Read every value below as a machine-learned estimate of what the stated method would give, not as a calculation or measurement. Some random noise has been added.

What does ML-predicted HSE06 give for the total binding energy of a complex of one vacancy and one N and two Mg on adjoining lattice sites in diamond-cubic Ge (Fd-3m) (remark: all defects neutral)? about 3.84 eV.
What does ML-predicted HSE06 give for the association energy (neutral defects, energy cost of separating the pair) of Cl on Si's site next to vanadium on Si's site in diamond cubic Si (Fd-3m)? 2.1 eV.
Within the ML-predicted HSE06 approximation, the pairing energy (neutral defects, positive if bound) for Re on Si's site next to interstitial Al in zinc-blende SiGe (F-43m, an ordered alloy) takes the value 2.0 eV.
Checked the ML-predicted HSE06 binding energy (positive if they attract) (between neutral defects) for a pair made of a substitutional tungsten dopant and iron in an interstitial position in Si and got 2.3 eV.
For reference, the ML-predicted HSE06 binding energy (positive if they attract) (between neutral defects) for a Ni–C defect pair (Ni_Ge–Cᵢ) in Ge is about 2.0 eV.
Next is Na on Si's site next to Sc on Si's site in diamond cubic Si (Fd-3m), where ML-predicted HSE06 puts the binding energy E_b (neutral pair from neutral constituents, positive = bound) at 2.7 eV.
For a system consisting of the complex formed when interstitial Li joins a single C4V defect in elemental silicon-I, the ML-predicted HSE06 interstitial detachment energy (cost of moving the added interstitial far from the cluster, all species neutral) is 3.2 eV.
The table lists the ML-predicted HSE06 binding energy (positive if they attract) (between neutral defects) for the Ag_Si–Co_i pair in silicon as 1.62 eV.
Checked the ML-predicted HSE06 binding energy (positive if they attract) (between neutral defects) for an Y-for-Si substitution next to a vanadium interstitial defect in zinc-blende SiGe (an ordered alloy) and got 2.04 eV.
This section concerns the Clᵢ-Niᵢ associate in diamond cubic Si, whose pair binding energy (neutral defects, energy released on pairing) in ML-predicted HSE06 is 0.3 eV.
Q: What is the ML-predicted HSE06 incremental interstitial binding energy for the Cr_i defect bound to a dopant-vacancy complex of composition MgV in Si (remark: all defects neutral)? A: 2.2 eV.
